Surrogate-model predictions

1. CsF (110) (Fm3̄m) on MgTe₂O₅ (110) (Pbcn): ML-r²SCAN+rVV10 work of separation 0.72 J/m²
2. R-3m PtCoO2(0001) on Pm-3m ZrIr3(111): ML-r²SCAN+rVV10 work of separation 6.3 J/m²
3. WSi₂ (101) (I4/mmm) on BaNb₄O₆ (001) (P4/mmm): ML-r²SCAN+rVV10 work of separation 1.57 J/m²
4. BaB₂Se₆ (001) (Cmce) on CeO₂ (110) (Fm3̄m): ML-r²SCAN+rVV10 work of separation 0.42 J/m²
5. Co (0001) (P6₃/mmc) on Bi (0001) (R3̄m): ML-r²SCAN+rVV10 work of separation 1.22 J/m²
6. I4/mcm W5Si3(101) on Pm-3m ZrRh3(111): ML-r²SCAN+rVV10 work of separation 4.98 J/m²
7. Fm-3m TiN(100) on Fd-3m LaMg2(100): ML-r²SCAN+rVV10 work of separation 1.88 J/m²
8. PbTiO₃ (100) (Pm3̄m) on CuInSe₂ (101) (I4̄2d): ML-r²SCAN+rVV10 work of separation 0.61 J/m²
9. CrO₂ (100) (P4₂/mnm) on TmOI (001) (P4/nmm): ML-r²SCAN+rVV10 (remark: this method failed a lab check: work of separation) work of separation 0.28 J/m²
10. Pna21 BiInO3(100) on P-4m2 InGaP2(100) [zincblende (110)]: ML-r²SCAN+rVV10 work of separation 1.36 J/m²
11. Sn (100) (I4₁/amd) on CuAl (001) (C2/m): ML-r²SCAN+rVV10 work of separation 1.95 J/m²
12. Zn₂V₂O₇ (110) (C2/m) on Ca₂ZnN₂ (110) (I4/mmm): ML-r²SCAN+rVV10 work of separation 1.07 J/m²
13. Zr₅Te₆ (112̄0) (P3̄m1) on Nd₂O₂S (0001) (P3̄m1): ML-r²SCAN+rVV10 (remark: this method failed a lab check: work of separation) work of separation 1.11 J/m²
14. Ag(111) on In2O3(11−20) (corundum structure): ML-r²SCAN+rVV10 (remark: this method failed a lab check: a work of adhesion's change between two substrates) work of separation 1.08 J/m²
15. FeAl₆ (001) (Cmcm) on SrTa₂O₆ (101) (Pnma): ML-r²SCAN+rVV10 (remark: this method failed a lab check: work of separation) work of separation 1.15 J/m²
16. TlF (100) (Pbcm) on NaNO₃ (101̄4) (R3̄c): ML-r²SCAN+rVV10 work of separation 0.18 J/m²
17. P-3m1 La2O2S(0001) on R-3m Bi2Se3(0001): ML-r²SCAN+rVV10 work of separation 0.44 J/m²
18. Pd (111) (Fm3̄m) on Ti (101̄1) (P6₃/mmc): ML-r²SCAN+rVV10 work of separation 5.51 J/m²
19. NaI (100) (Fm3̄m) on BaSe₃ (001) (P4̄2₁m): ML-r²SCAN+rVV10 work of separation 0.2 J/m²
20. Ir₄Si₅ (001) (P2₁/m) on Y₃Ge₅ (011) (Fdd2): ML-r²SCAN+rVV10 work of separation 2.56 J/m²
21. Ti₆Ge₅ (011) (Ibam) on Cu (111) (Fm3̄m): ML-r²SCAN+rVV10 work of separation 2.94 J/m²
22. Cu₂GeSe₃ (010) (Cc) on HfGeTe₄ (010) (Cmc2₁): ML-r²SCAN+rVV10 work of separation 0.34 J/m²
23. V₅Si₃ (100) (I4/mcm) on Ru (101̄1) (P6₃/mmc): ML-r²SCAN+rVV10 work of separation 5.58 J/m²
24. Nb₃Se₄ (101̄0) (P6₃/m) on Ag₄SiO₄ (110) (P4₂/n): ML-r²SCAN+rVV10 (remark: this method failed a lab check: work of separation) work of separation 1.84 J/m²